Machine-learning estimates, not calculations

Task: estimate the estimated HSE06 result for the C_Al-In_Al pair in α-Al2O3.
Answer: binding energy of the complex formed via C_Al(+3) + In_Al(0) → C_Al–In_Al(+3) 0.4 eV